Estimates, from a fitted model

For each compound: ML-estimated highest phonon frequency [cm-1]; ML-estimated bulk modulus [GPa]
Cs2.94Rb0.06Sb2I9 | 165 12.1
SrZrSe3 (space group Cmcm) | 248 61
Li1.98Ag0.02Mn3GaO8 | 659 133
FO | 1323 4.48
N2Pd | 1139 127
VPbSO5F | 1293 55
Ag2Cu3GaO8 | 655 122
TiMn2S4 | 366 61
As0.15P0.85 | 473 27.9
NaCaFeF6 | 570 48.2
SbCN | 1667 21.2
C2CdO2 | 1896 61
Se0.99Te0.01 (space group P3121) | 237 14.6
SiWO4 | 1004 170
Sr1.94Ba0.06Fe0.74Ni0.25Ir0.9O6 | 724 147
Si2Cd | 390 69
ZnSb2S4 | 357 25.3
KBrO (space group Pmmn) | 636 16.1
Rb3.6Cs0.4GeO4 | 730 34.6
Sr2Cd2Ge2Cu7O13 | 773 97
NaLuSe2 | 192 43.6
K4BeN2 (space group R-3m) | 999 29.7
LaMn0.64Ga0.36O3 | 666 158
Na2TeCl6 | 302 16.3